Rough figures, taken from calculations and perturbed at random.

Applied to the magnesium–nitrogen complex (MgZr–NO) in m-ZrO2, approximate HSE06 gives the metastable (0/-) CTL below the CBM as 2.3 eV.
The approximate PBE0 data give the (3+/+) CTL above the VBM for the hafnium–silicon complex (HfSi–SiN) in beta-Si3N4 (remark: Hf_Si–Si_N(+3) may not be converged) as about 1.7 eV.
Result for the Na interstitial at the interface between Ge and the Si(001) substrate (1.69×10¹⁴ cm⁻²), approximate HSE06 level, segregation energy relative to bulk silicon: about -0.30 eV.
The approximate r2SCAN+rVV10 with HSE06 band edges VBM of CsAgO relative to CaCN2 for the tetragonal CsAgO(110)/rhombohedral CaCN2(11-20) heterojunction is -0.8 eV.
Using approximate HSE06, we find that the E_seg (relative to bulk GaAs) for the GaAs/Ge(001) heterojunction with O incorporated interstitially at the interface (1.55×10¹⁴ cm⁻²) (remark: a nearly equal site gives another shift) is about -0.54 eV.
Result for the vacancy–hydrogen complex (V_N–H_i) in sinoite (Si2N2O) (remark: v_N–H_i can rearrange into a lower defect), approximate HSE06 level, metastable (-/2-) CTL above the VBM: about 4.4 eV.
Modelling the nitrogen–tungsten complex (NO–WIn) in InGaZnO4 (P2/m, ordered arrangement of the alloy atoms) with approximate HSE06, one finds that the pair binding energy (isolated defects minus complex) for n-type limit, E_F = E_c is 1.52 eV.
What does approximate r2SCAN (VASP, on a learned potential's structure, cutoff ev: 450, mesh ang: 32, semicore: True) give for the segregation energy normalized by the number of defects of the Ru (11-22) GB with interstitial O (site 1) and two Ru vacancies (loose and tight sites)? about -1.2 eV.
